According to ML-r2SCAN+U and HSE06, CsCo(SO4)2 (space group P-3) has a static permittivity of 7.
According to ML-HSE06, rubidium lithium lutetium oxide (RbLi3Lu2O5) (space group Cmcm) has a static permittivity of 13.
According to ML-r2SCANh, ordered K2AgIn0.5Al0.5As2 (space group C2/m) has a static permittivity of 13.
According to ML-r2SCAN+U and HSE06, Na4O7F5 (space group P1) has a static permittivity of 7.
At the ML-r2SCAN, with HSE06's ε∞ level, CaLaCrMnO6 (space group Cm) shows a static permittivity of 25.
According to ML-r2SCAN, yttrium oxyselenide (Y2O2Se) (space group P-3m1) has a static permittivity of 13.
According to ML-HSEsol, ordered CTe0.75Se0.25 (space group Cmc21) has a static permittivity of 9.
At the ML-r2SCAN+rVV10 level, lithium indium sulfide (LiIn5S8) (space group P-42m) shows a static permittivity of 9.
At the ML-HSEsol level, In2Te2S (space group Imm2) shows a static permittivity of 11.
At the ML-r2SCAN and HSE06 level, potassium sodium hexafluorosilicate (KNaSiF6) (space group Pna21) shows a static permittivity of 5.2.
According to ML-r2SCANh, vanadium copper oxide (VCuO4) (space group I41md) has a static permittivity of 73.
According to ML-r2SCAN, lanthanum titanium oxide (La2Ti3O9) (space group P-1) has a static permittivity of 34.
At the ML-r2SCAN and r2SCAN+rVV10 level, Bi2OS2 (space group P4/nmm) shows a static permittivity of 135.
At the ML-r2SCAN and r2SCAN+rVV10 level, Be3I4Br2 (space group Ibam) shows a static permittivity of 4.4.
According to ML-r2SCAN+U, UTeO6 (space group P1) has a static permittivity of 16.
At the ML-r2SCAN level, Ba6Zr2W5O25 (space group C2/m) shows a static permittivity of 41.
According to ML-r2SCANh, SbP3N6 (space group Iba2) has a static permittivity of 14.
According to ML-r2SCAN and HSE06, Ca3Sc2C12N20 (space group Pnnm) has a static permittivity of 7.
According to ML-r2SCAN, C40H26K2O8 (space group C2/c) has a static permittivity of 4.0.
At the ML-r2SCAN and HSE06 level, strontium praseodymium ruthenium sulfide (Sr2PrRuS6) (space group C2/m) shows a static permittivity of 24.
At the ML-r2SCAN, with HSE06's ε∞ level, KTl2CuO2 (space group Pnnm) shows a static permittivity of 13.
At the ML-r2SCANh level, LiAlGeSe3S (space group I-4) shows a static permittivity of 8.
At the ML-r2SCAN+U and HSE06 level, SnMo2O5 (space group P21/c) shows a static permittivity of 18.
According to ML-r2SCAN, Ba3Sb2O6 (space group P-1) has a static permittivity of 17.